Estimates for ideal, clean interfaces

ML-predicted r2SCAN+rVV10 run on MgB-terminated MgB2(10−14) (aluminium diboride structure) covered by Ga(010) (remark: this method has passed no lab check, and failed one on pairs that react) finished: work of separation = 2.1 J/m²
ML-predicted r2SCAN+rVV10 run on Hf2S(0001) [P6_3/mmc] deposited on TlErS2(0001) [R-3m] (remark: this method failed a lab check: work of separation) finished: work of separation = 1.4 J/m²
ML-predicted r2SCAN+rVV10 run on LiAlGe(110) [F-43m] deposited on AlO2H(100) [Pnma] finished: work of separation = 0.8 J/m²
ML-predicted r2SCAN+rVV10 run on TiRu(100) [Pm-3m] deposited on TaMoN(001) [P4/nmm] finished: work of separation = 4.2 J/m²
ML-predicted r2SCAN+rVV10 run on Fm-3m Ca(110) on P63/mmc K3As(0001) (remark: this method failed a lab check: work of separation) finished: work of separation = 0.6 J/m²
ML-predicted r2SCAN+rVV10 run on Gd2BiO2(001) [I4/mmm] deposited on BaSrTi2O6(110) [I4mm] [perovskite (100)] (remark: this method failed a lab check: work of separation) finished: work of separation = 3 J/m²
ML-predicted r2SCAN+rVV10 run on PtSi(011) (MnP structure) covered by Zn(0001) (remark: this method has passed no lab check, and failed one on pairs that react) finished: work of separation = 1.7 J/m²
ML-predicted r2SCAN+rVV10 run on ZrTe(11-20) [P-6m2] deposited on Sr(10-11) [P6_3/mmc] finished: work of separation = 1.1 J/m²
ML-predicted r2SCAN+rVV10 run on F-43m GaAs(100) on I4/mmm Ba2ZrO4(001) finished: work of separation = 1.1 J/m²
ML-predicted r2SCAN+rVV10 run on WSi2(001) [I4/mmm] deposited on Rb2Se(110) [Fm-3m] (remark: this method failed a lab check: work of separation) finished: work of separation = 0.7 J/m²
ML-predicted r2SCAN+rVV10 run on I4/mmm MoSi2(110) on Fm-3m CeO2(111) (remark: this method failed a lab check: work of separation) finished: work of separation = 1.6 J/m²
ML-predicted r2SCAN+rVV10 run on Cu3Au(110) [Pm-3m] deposited on TiO(001) [C2/m] finished: work of separation = 2.3 J/m²